Surrogate-model predictions (not calculations).

With ML-r2SCAN+rVV10, we obtain for Cu (111) on a C49-structured ZrSi$_{2}$ (001) substrate (remark: this method failed a lab check) an interface separation energy of 2.9 J/m^2.